Crystal  Method  Remark  Work of adhesion (Wad) [J/m²]
bilayer Ta2O5  ML-r2SCAN+rVV10  this method failed a lab check  0.43